Crystal	Symmetry	Functional	Direct absorption onset at α = 10 μm⁻¹ [eV]
RhPSe	P2₁3, no. 198	ML-r²SCAN shifted to the HSE06 gap	2.39